NiO16Sr8Zn3 in Pbam by ML-evGW0 -> estimated bandgap 2.00 eV
Al2S4Sr in R-3m by ML-HSE06 -> estimated bandgap 2.47 eV
KGdSiO4 in Pnma by ML-HSE06 -> estimated bandgap 6.24 eV
Ag4Na4S9Se3Ti4 in P2_1/m by an ML model of an optimally tuned hybrid with spin-orbit coupling -> estimated bandgap 1.22 eV